Estimated by a model fitted to DFT

crystal  functional  remark  work of separation W_sep [J/m^2]
P6_3/mcm Ta5N6(10-10)/I-4 Ti3Ge(110) junction  ML-r²SCAN+rVV10  -  4.11
film of Y(0001) on YB6(111)  ML-r²SCAN+rVV10  this method has passed no lab check, and failed one on pairs that react  2.48
Fd-3m MgIn2S4(100)/I4/mmm Sr4As2O(001) junction  ML-r²SCAN+rVV10  -  1.01
Fm-3m TaC(100)/Pm-3m VTc(111) junction  ML-r²SCAN+rVV10  -  3.2
P4_2/mnm RuO2(100)/Fm-3m Au(111) junction  ML-r²SCAN+rVV10  -  0.91
P-3m1 Tm2O2S(0001)/P6_3/mmc LiO(10-12) junction  ML-r²SCAN+rVV10  -  1.29
F-43m GaAs(100)/P4/nmm BiOBr(001) junction  ML-r²SCAN+rVV10  -  0.4
Ama2 Sr2GeSe4(100)/Fm-3m PbS(110) junction  ML-r²SCAN+rVV10  -  0.63
Pnma Ni2Ge(001)/P-3m1 Ta2C(10-10) junction  ML-r²SCAN+rVV10  -  5.24
film of Cu(111) on CeO2(110)  ML-r²SCAN+rVV10  this method failed a lab check: a work of adhesion's change between two substrates  1.24
I4/mcm AgAuF4(110)/Cc Cu2GeSe3(010) junction  ML-r²SCAN+rVV10  -  0.68
Y(0001) on AlF3(01−12) (rhombohedral trifluoride structure)  ML-r²SCAN+rVV10  this method failed a lab check: a work of adhesion's change between two substrates  1.21
Pnma NdRhO3(100)/F-43m AlSb(110) junction  ML-r²SCAN+rVV10  -  1.99
P63/mmc WSe2(0001) on Fm-3m PbF2(111)  ML-r²SCAN+rVV10  -  0.29
P-3m1 NiTe2(0001)/F-43m GaP(100) junction  ML-r²SCAN+rVV10  this method failed a lab check: work of separation  0.42
Fm-3m Cu(111)/P4/mmm K2PtCl4(111) junction  ML-r²SCAN+rVV10  this method failed a lab check: work of separation  0.42
Pm-3m YPt3(100) on Pnma ScAlO3(001)  ML-r²SCAN+rVV10  this method failed a lab check: work of separation  1.56
Fm-3m Cu(110)/Cmcm SrSn(001) junction  ML-r²SCAN+rVV10  -  1.76
film of Cu(001) on TiAl-ended Ti3AlN(001)  ML-r²SCAN+rVV10  this method has passed no lab check, and failed one on pairs that react  3.1
P6_3/mmc V2GaC(10-10)/Pm-3m Ti3InN(110) junction  ML-r²SCAN+rVV10  -  3.55
P42/mnm TaO2(110) on Fd-3m YPt2(111)  ML-r²SCAN+rVV10  -  2.61
Pm-3m ThTe(110) on I-42d CuGaS2(110)  ML-r²SCAN+rVV10  this method failed a lab check: work of separation  1.7
P63/mmc AuSn(0001) on P63/mcm Zr5Al3C(0001)  ML-r²SCAN+rVV10  -  3.21
Pnma LaBO3(101)/F-43m GaN(110) junction  ML-r²SCAN+rVV10  -  1.13
R3m InSe(0001)/P-3m1 CaMg2Sb2(0001) junction  ML-r²SCAN+rVV10  -  0.31
P2_1/c Pt5Se4(001)/Ibam Ba2ZnAs2(010) junction  ML-r²SCAN+rVV10  this method failed a lab check: work of separation  0.99
P6/mmm YB2(11-20) on Pnnm CrB4(101)  ML-r²SCAN+rVV10  -  3.52
R-3 Mo3Te4(10-11)/P4_2/mnm SnO2(110) junction  ML-r²SCAN+rVV10  this method failed a lab check: work of separation  0.56
P21/c Pd7Se2(001) on R-3c LaAlO3(01-12)  ML-r²SCAN+rVV10  this method failed a lab check: work of separation  1.62
Fd-3m LaMg2(100)/Cmcm ScGe(010) junction  ML-r²SCAN+rVV10  -  1.45
I4/m Nb5Se4(100)/I4_1/amd Sn(110) junction  ML-r²SCAN+rVV10  -  0.8
Fd-3m MgCu2(111)/P-3m1 CaCd2Sb2(10-11) junction  ML-r²SCAN+rVV10  this method failed a lab check: work of separation  1.53